These calculated values have been blurred a little, so none is exact.

When Va_In-mediated Be_In diffusion in bixbyite In2O3 (Ia-3, net charge -4) (remark: The guest and the vacancy have formal charges of one sign, so they may repel, and be kept together only by the definition) is treated with approximate HSE06, the 3D migration energy barrier Em is 1.67 eV.
Turning to Mn interstitial migration in zinc-blende ZnS (F-43m, doubly positive, unpaired electrons: 5), the approximate r²SCAN 3D migration energy barrier Em amounts to about 0.96 eV.
The approximate r²SCAN number for the 3D migration energy barrier Em of Va_Mg-mediated Be_Mg diffusion in MgO (doubly negative) is 2.4 eV.
The approximate r²SCAN value of the 3D migration energy barrier Em for N interstitial migration in Mo is about 0.90 eV.
As for Mn migration by the interstitial mechanism in ZnSe (F-43m, zinc-blende, charge +1, unpaired electrons: 4), the 3D migration energy barrier Em with approximate HSE06 comes out at 0.1 eV.
